monoclinic Sr3Mg2As4(10-1) slab [C2/m, monoclinic]
functional: ML-DFT (r2SCAN)
workfunction: 3.5 eV

hexagonal WN2(0001) slab [P-6m2, hexagonal]
functional: ML-DFT (r2SCAN)
γ_surf: 2.0 J m-2

tetragonal AuAlTe2 [P42/m, tetragonal], Au and Te on each other's sites, charge: 0
functional: ML-r2SCAN+rVV10
energy required to interchange two atoms on nearby lattice sites: 2.4 eV

ferroelectric orthorhombic ZrO2, oxygen-site nitrogen (N(O)), growth conditions giving the lowest defect formation energy
functional: ML-r2SCAN with HSE06 band edges
remark: further charges may be stable
ΔHf (EF = E_VBM + Eg/2): 1.6 eV

glassy Al0.76La0.11Mg0.09Si0.04O1.48
functional: an ML model of a learned potential
mass density: 3.4 g/cm^3

tetragonal K3TlCl4 [I4/mmm, tetragonal]
functional: ML-r2SCAN+rVV10
CBM effective mass: 0.6 mₑ

interface between Ca(111) and monazite-structured LaPO4(010)
functional: ML-r2SCAN+rVV10
remark: this method failed a lab check
interfacial work of separation: 0.8 J m-2

monoclinic C13H14N4S [Pc, monoclinic]
functional: ML-r2SCAN+rVV10
formation energy per atom: 0.0 eV atom⁻¹

orthorhombic Y3Mg2Sc3Ir4 [P222, orthorhombic]
functional: ML-DFT (r2SCAN)
ħω_p: 2.0 eV

orthorhombic CaPdSn2O6 [Cmmm, orthorhombic]
functional: ML-hybrid DFT (HSE06)
predicted band gap: 2.1 eV

monoclinic CaPt2Al3 [C2/m, monoclinic], aluminum vacancy hopping, path: the easiest
functional: ML-r2SCAN on a learned potential's paths
diffusion barrier: 1.2 eV

tetragonal FrPt2Zn2 [I4/mmm, tetragonal]
functional: ML-DFT (r2SCAN)
shear modulus of elasticity: 18 GPa

MgNi5P3 [Cmcm]
functional: ML-DFT (PBEsol)
resistivity ρ at 300 K: 54 micro-ohm cm

interface between Ag(001) and β-YF3-structured YF3(010)
functional: ML-r2SCAN+rVV10 with HSE06 band edges
electron barrier height: 3.5 eV

trigonal Ti2NiB3 [P-3m1, trigonal]
functional: ML-DFT (r2SCAN)
predicted band gap: 0.0 eV

glassy Si0.49P0.39Zn0.12O2.08
functional: ML-r2SCAN with HSE06's shift
remark: a learned potential made the glass; this method failed a lab check
predicted optical band gap (Tauc): 6.4 eV